Estimates, from a fitted model

ML-estimated volume per atom [Å³ per atom]:
CoNb3 is 16.14
Cu2MgRh is 13.53
cubic La3Pt0.01Ti2.99O11 (space group Pn-3, #201) is 12.43
AgBiS4Sn is 23.1
Zn0.78Cd0.22Te is 29.2
PtSbTb is 23.3
As4GeRb2S13 is 26.0
CrDyFeO7P is 11.51
Mo2N2O12Pb is 13.87
Cs2Fe2La2O7 (space group P321) is 18.24
C7HCrF2AgO5 is 13.90
GeRuZr is 16.42
F4RbSm is 16.92
B3F2H2KO5 is 11.06
CsCoH3C3O6 is 13.63
Na2NiSnTe4 is 28.9
DyGaSi is 19.41
Y4BC2Br3 is 20.9
Ge4O6Sr11 is 23.7
Br3F11Sb2 is 19.33
tetragonal Ca2O10Rb2Ta3 (space group I4/mmm, #139) is 14.35
LiBr0.01Cl0.99O4 is 12.35
Tl0.98Cs0.02Ag6S4 is 20.9
GaH9N3P is 10.55
As3KO12S2 is 14.35
Ca2Co2O9Ru2 is 11.29
AgBr2K is 29.1
CaPd3 is 17.01
tetragonal Tl4CdI5.92Fe0.08 (space group P4/mnc, #128) is 37.3
Pr3Cu2B2N3 is 14.31
Al4Sb4Si3O16 is 13.78
Ag4BrC6CrO2 is 17.96